Rough figures, taken from calculations and perturbed at random

compound & system & method & remark & binding energy (positive if they attract) (Fermi level at the host's own trapped hole's level) [eV] \\
\hline
monoclinic HfO2 & S_O-V_Hf pair & approximate HSE06 & the host may rearrange around S_O–v_Hf(+4); S_O–v_Hf can rearrange into a lower defect; S_O(+8) may not be converged; v_Hf(+1) can rearrange into a lower defect; the host may rearrange around v_Hf(+1); a lower state of v_Hf(+1) may be missing & 5.8 \\